Estimated by a model fitted to DFT

## zinc-blende InP (F-43m), 1NN complex of Si on the P sublattice with Ni at a site normally held by In
ML-predicted HSE06 results
remark: shallow levels aren't counted
transition level below conduction band (0/-1): 0.82 eV

## zinc-blende ZnS, nearest-neighbour pair of the O-on-S substitution and interstitial F
ML-HSE06 results
remark: shallow levels aren't counted
E_C − ε(0/-1): 2.52 eV

## corundum (Al2O3), iron in place of one aluminum atom paired with silicon in place of one oxygen atom
ML-predicted HSE06 results
remark: shallow levels aren't counted
+6/+5 transition level relative to the CBM (downward): 7.4 eV

## InGaZnO4 (P2/m), Na_In-H_i complex, an ordered alloy
surrogate HSE06 results
remark: shallow levels aren't counted
distance of the 0/-1 level below the conduction band: 2.39 eV

## β-Ga2O3, Li on Ga's site next to a vacancy of Ga
surrogate HSE06 results
remark: shallow levels aren't counted
distance of the +2/+1 level below the conduction band: 3.42 eV

## zinc-blende AlAs, empty As lattice site immediately neighbouring the Sc_Al substitutional defect
estimated HSE06 results
remark: shallow levels aren't counted
E_C − ε(+3/+1): 1.93 eV

## monoclinic ZrO2, single N atom replacing O and the O_i defect side by side
ML-estimated HSE06 results
remark: shallow levels aren't counted
transition level below conduction band (+5/+3): 4.39 eV

## wurtzite ZnO, Mn_Zn substitutional defect directly beside one H atom in an interstitial position
estimated HSE06 results
remark: shallow levels aren't counted
energy of the +2/+1 transition below the conduction band bottom: 2.17 eV

## bixbyite Y2O3, Na on Y's site next to Te on O's site
ML-predicted HSE06 results
remark: shallow levels aren't counted
energy of the +4/+2 transition below the conduction band bottom: 5.15 eV

## 2H-MoS2 (#194), complex of phosphorus substituting for sulfur and the vanadium interstitial
ML-predicted HSE results
remark: shallow levels aren't counted
(+1/0) charge transition level below the CBM: 0.26 eV

## tetragonal SrTiO3 (I4/mcm), nearest-neighbor pair of a Si_Sr substitution and a Li atom occupying a Ti site
estimated HSE06 results
remark: shallow levels aren't counted
ε(-1/-3) measured down from the conduction band edge: 0.2 eV